To the reader: each result here is what a machine-learned model estimates the named functional would give, not a calculation or measurement. Some random noise has been added.

The predicted interstitial trapping energy for silicon containing one Ti atom in an interstitial position attached to a vacancy with three Sb on neighbouring lattice sites (remark: all defects neutral), using estimated HSE06, is 2.2 eV.
The estimated HSE06 data give the defect-pair binding energy for a complex of the Ca_Si substitutional defect and the Be_Si substitutional defect at nearest-neighbour separation in SiGe, ordered as zinc blende (the real alloy is random) (remark: all defects neutral) as about 1.3 eV.
The short answer is that the estimated r2SCAN best-site segregation energy for an extra O atom between lattice sites at the interface of Ta2Si on SiGe(001) (remark: an idealized interface) is -0.53 eV.
For an interstitial Ru atom and F on the Si sublattice on neighbouring sites in SiGe, the estimated HSE06 neutral complex binding energy is 2.4 eV.
Method: estimated HSE06; property: pairing energy (isolated neutral defects minus neutral pair, positive if bound); structure: the nearest-neighbour configuration of Mo substituting for Hf and the Ag interstitial in monoclinic HfO2; value: 3.7 eV.
With exchange and correlation described by estimated r2SCAN, the interface segregation energy (referenced to the dopant inside the semiconductor, negative if the best interface site attracts it) for substitutional C on the Si site located at the Si(001)/YZn boundary (remark: an idealized interface) is about -1.2 eV.
We consider Te substituting for Si sitting between the PdGa film and the Si(001) surface (remark: an idealized interface), for which the estimated r2SCAN segregation energy (final minus initial energy as the dopant leaves the semiconductor interior for the best interface site) is -1.45 eV.
For a system consisting of Ni(001) on rock salt-type TiN(001) with a sheet density of 1.4e15 C atoms per cm² between them (remark: not checked against measurements), the estimated r2SCAN relaxed separation work (lower of the values for leaving the impurity on the film or on the substrate) is about 0.2 J/m².
Within the estimated HSE06 approximation, the interstitial-to-cluster binding energy for the W interstitial attached to a complex of one vacancy and three Te on adjoining lattice sites in Ge (remark: all defects neutral) takes the value 1.18 eV.
With estimated HSE06, the binding energy (drop in energy from two distant neutral defects to one neutral pair) for N on the Si sublattice next to the Te_Si substitutional defect in silicon is 2.8 eV.
For As occupying one Ge site as a nearest neighbour of a single Cr atom replacing Ge in rutile GeO2, the estimated HSE06 pairing energy (isolated neutral defects minus neutral pair, positive if bound) is 2.92 eV.
If estimated r2SCAN is used for KCl(001) (rock salt structure) covered first with 0.25 ML of B and then with Au(111) (remark: not checked against measurements), the resulting separation energy per unit area (after relaxation, impurity kept on the side that minimizes the energy) is about 0.2 J/m².
Question: For the interface between NiAl(110) and N-ended Ta2N(-12-11) (ε-Fe2N structure) containing C impurities at 1.2e15 cm⁻² (remark: this method has passed no lab check, and failed one on pairs that react), what is the work of separation after relaxation in estimated r2SCAN+rVV10? Answer: about 2.26 J/m².
